# Values estimated by a neural network for possibly hypothetical materials (not calculations)

[ML-r²SCAN+D3] a-Te60Ge17Se13Ga10 (remark: a learned potential made the glass): formation energy = -0.07 eV/atom
[ML-r²SCAN+D3] a-As41Se38Ge11Si10 (remark: a learned potential made the glass): formation energy = -0.08 eV/atom
[ML-r2SCAN meta-GGA] a-SiO2-MgO-TiO2 (molar ratio 48:40:12) (remark: a learned potential made the glass): formation energy = -2.96 eV/atom
[ML-r²SCAN+D3] a-Se67Ga24Ge9 (remark: a learned potential made the glass): formation energy = -0.38 eV/atom